Learned estimates of DFT results for possibly hypothetical materials

crystal & symmetry & functional & density of states at the Fermi energy [per eV per atom] \\
\hline
B6Co2PtY2 & #65 & ML-r2SCAN meta-GGA & 0.30 \\